# Machine-learning estimates for real and hypothetical materials

crystal & space group & functional & remark & estimated band gap [eV] \\
\hline
rhombohedral Cs₂NaAg₃Bi₂ & R3̄m, #166 & ML-HSE06 & - & 1.42 \\
rhombohedral BiRhF₆ & R3̄, #148 & ML-HSE06 & - & 3.62 \\
orthorhombic CsRbZrF₆ & Cmc2₁, #36 & ML-HSE06 & - & 8.74 \\
tetragonal Te₇O₁₇(PO₄)₂ & I4₁md, #109 & ML-HSE06 & - & 2.36 \\
monoclinic Ti₃H₈CuN₅O₂ & P2₁, #4 & ML-HSE06 & - & 2.37 \\
Hg3GeTe5 & P1 & ML-HSE06 & - & 0.71 \\
MgTa2O4 & Pbcn & ML-GW (G0W0 from r²SCAN) & - & 2.49 \\
tetragonal Cs₂CaH₄ & I4/mmm, #139 & an ML model of an optimally tuned hybrid & - & 5.54 \\
AmTi3MnGa9TeO24 & C222 & ML-HSE06 & - & 2.04 \\
La3IrCl3 & I4132 & ML-HSE06 & - & 0.00 \\
monoclinic K₂Pu₂USe₄S₈ & C2, #5 & ML-HSE06 & - & 1.32 \\
Cs8Sc8Sb6As2Se3S & I4/mmm & ML-HSE06 & - & 0.34 \\
rhombohedral Cu₃NbTe₃S & R3m, #160 & ML-GW (G0W0 from r²SCAN) & - & 1.56 \\
tetragonal calcium tetrafluoroborate (Ca(BF₄)₂) & I4̄m2, #119 & ML-HSE06 & - & 10.35 \\
Li4AsH & Cmc21 & ML-GW (G0W0 from r²SCAN) & - & 3.03 \\
triclinic K₂Ga₄Si₆GeO₂₁ & P1, #1 & ML-HSE06 & - & 5.86 \\
NaRhO2 & I-4m2 & an ML model of an optimally tuned hybrid with spin-orbit coupling & - & 2.94 \\
cubic MgTaNiIr & F4̄3m, #216 & ML-DD-r²SCANH with spin-orbit coupling & - & 0.38 \\
C2H5Cd2N5O8S2 & P-1 & ML-HSE06 & - & 5.65 \\
triclinic CH₄SmHAs₃O₁₀ & P1̄, #2 & ML-HSE06 & 4f levels left out & 5.93 \\
monoclinic Ca₂RuSiO₆ & P2₁/c, #14 & ML-HSE06 & - & 1.54 \\
CePt8 & I4/mmm & ML-HSE06 & - & 0.00 \\
orthorhombic Mg₄PtSi₃ & Pmm2, #25 & ML-HSE06 & - & 0.00 \\
trigonal BaSrPuO₆ & P312, #149 & ML-HSE06 & - & 2.61 \\